Surrogate-model predictions

Pd(001) on a Sr-terminated SrVO₃(001) substrate was studied in surrogate r²SCAN+rVV10 (remark: this method has passed no lab check, and failed one on pairs that react), where its work of separation equals 1.46 J/m².
P213 PtAl(110) on R-3m SrCN2(11-20) was studied in surrogate r²SCAN+rVV10 (remark: this method failed a lab check: work of separation), where its work of separation equals 1.18 J/m².
a fcc Au(110)/monoclinic Ni₃Sn₄(201̄) stack was studied in surrogate r²SCAN+rVV10, where its work of separation equals 2.21 J/m².
Within surrogate r²SCAN+rVV10, Pbcn W2C(010) on Pnma YAlO3(001) (remark: this method failed a lab check: work of separation) is found to have a work of separation of 2.5 J/m².
Pb(001) on C(0001) (graphite structure) was studied in surrogate r²SCAN+rVV10 (remark: this method failed its lab check), where its work of separation equals 0.33 J/m².
an orthorhombic Ag₂BaSnSe₄(001)/cubic RbHgF₃(100) stack was studied in surrogate r²SCAN+rVV10, where its work of separation equals 1.06 J/m².
Within surrogate r²SCAN+rVV10, a NaTl-type LiGa(111)/hexagonal C(0001) stack is found to have a work of separation of 0.47 J/m².
Within surrogate r²SCAN+rVV10, a body-centered tetragonal In(101)/tetragonal La₂Pd₂O₅(110) stack (remark: this method failed a lab check: work of separation) is found to have a work of separation of 1.23 J/m².